Estimates, from a fitted model

# ML-estimated band gap [electron volts]; ML-estimated room-temperature thermal conductivity [W/mK]; ML-estimated bulk modulus [GPa]; ML-estimated formation enthalpy [eV/at.]
Al0.8Bi1.2Te3 = 0.40 0.79 31.5 -0.35
BaAl2SiS5.97Te0.03 (P1, #1) = 3.90 1.0 40.1 -1.48
GdCd4Ga3O10 = 3.10 3.1 141 -2.03
Cu0.04S5C3.96O = 2.31 2.9 11.2 0.04
SrSnF4 = 4.64 1.2 33.9 -3.23
La0.24Ce2.76Mg0.5SiS7 = 2.42 1.1 66 -2.03
GaP0.12Sb0.88 = 0.76 9 61 -0.24
Ag2GeO3 = 1.96 1.2 79 -1.01
Pt0.1Ir0.9P2 = 0.88 24 225 -0.73
Ge3SbInSe6 (R-3m) = 1.27 0.74 32.5 -0.37
Te0.7S0.3 = 0.98 1.4 18.3 0.00
HI0.95Cl0.05 = 4.62 1.4 7.1 -0.10
Fe2.9Cu0.1O4 = 1.58 7.5 186 -1.66
FeZnSF = 2.11 2.9 79 -1.38
GdAg6BW6O24 = 3.08 0.9 86 -1.88
Zn0.85Mg0.15GeP2 = 1.98 16 78 -0.29
NaN4.85As0.15H2O9 = 3.37 1.5 17.4 -0.53
LiGaI4 = 3.36 0.9 13.7 -0.88
KCH3 = 5.23 2.7 12.6 -0.22
Sn0.98Fe0.02S2 = 2.12 4.1 30.8 -0.52
Os0.08Zn0.92P2 = 1.47 5.6 71 -0.36
Ca2MgOsO6 = 0.72 3.4 158 -2.49
KCrAs2S7 = 1.68 1.3 19.5 -0.52
SrCo2Mn2O8 = 1.19 3.4 89 -1.92